Estimates, from a fitted model

For each compound: ML-estimated band gap [eV]; ML-estimated Debye temperature [K]; ML-estimated high-frequency permittivity; ML-estimated bulk modulus [GPa]; ML-estimated heat conductivity [W/(m K)]
BaFeSF: 1.68 286 4.70 60 2.3
Mn0.25Co0.75TiO3 (R-3): 1.92 565 5.4 183 3.0
Na6Dy4Zn3Se12: 2.46 224 5.5 40.0 1.4
Ba0.08Sr1.92CaB2O6 (C2/m, no. 12): 6.41 437 2.99 87 2.4
Ba2Ni2Cl0.95N0.05F7: 4.56 311 2.38 58 1.7
MgGa4As4S: 1.70 321 9.1 70 6.0
Fe2.27Ti0.73O4: 1.09 492 5.4 155 3.5
Mg2Si0.95H0.05: 0.80 569 13.4 54 5.8
AgAlSi3Se8: 2.76 208 6.2 33.1 0.69
CaTaBi2AsO9: 3.62 336 4.69 82 1.1
LuNO4: 4.47 343 3.08 90 3.7
CaScSi4N7: 4.61 815 4.83 195 7.0
Rh0.2Ru0.8S1.97: 1.18 515 14.3 181 13
K2Sr(SeO3)2: 4.92 280 2.87 33.6 1.4
Ba1.98Pb0.02CoAg2Se2O2: 1.46 206 6.7 61 1.2
Ag3Sb0.5Bi0.5S3: 1.62 136 8.7 33.6 0.23
Gd(BiSe2)3: 0.50 179 16.2 46.0 0.75
Na2Al1.9Ga0.1Sb3 (P21/c): 1.03 208 9.8 29.5 1.5
Mo0.19W0.81S2 (P63/mmc, no. 194): 2.05 270 11.4 57 80
Ag3Te2AsS2: 0.95 147 9.7 33.0 0.33
Cd4S0.94O0.06Se2Te: 1.53 179 6.3 52 2.0
Yb0.8Lu0.2GeTe3: 0.60 162 11.2 33.8 0.77
CaNb2V2O11: 2.23 440 4.41 79 2.2
Cs3AgSn3Se8: 1.77 137 5.4 16.0 0.40
Ga0.8Al1.2HgS4: 3.11 261 5.4 48.0 1.2
KV1.2Fe0.8I3O13: 2.08 281 4.20 40.3 1.5
Na0.4Li0.6PtF6 (R-3, no. 148): 1.65 248 3.37 26.9 1.8
YAg3As2S8 (C2/c, no. 15): 1.92 211 6.5 35.9 0.50
InAg1.75Sb5.175Sc0.575Se11: 0.97 178 13.9 35.8 0.53
Ba1.01Ag0.85Au0.15Sb: 0.67 214 12.7 43.8 1.6
Pb4SeCl6: 2.89 149 5.8 30.8 0.42
Ag2TeWO6 (P21/c, no. 14): 3.07 208 4.56 49.3 0.71